Surrogate-model predictions for real and hypothetical materials (not simulated directly)

crystal & symmetry & system & theory & remark & result \\
\hline
(110)-oriented Al6C2S10Zn5 surface & I-42d, No. 122 & from the bulk band edges & ML-hybrid DFT (HSE06) & - & valence band maximum below the vacuum level 6.80 eV \\
Al0.625In0.375As–MgTe0.3125Se0.6875 heterointerface, strained to GaSb (001) & - & - & ML-HSE06+SOC & this method failed a lab check & conduction band offset (second layer relative to the first layer) 0.56 eV \\